The (112) face of Ga3Pd4Ba2Ge (No. 115) was studied in ML-r²SCAN, where its work function equals 3.22 eV. The (11-20) face of Rh15Sn2Hf7Y12 (No. 156) was studied in ML-r²SCAN, where its work function equals 3.47 eV. Within ML-r²SCAN, the (101) face of Au2RhY5 (No. 55) is found to have a work function of 3.12 eV. The (011) face of Ga3ZnTh2 (No. 69) was studied in ML-r²SCAN, where its work function equals 3.67 eV.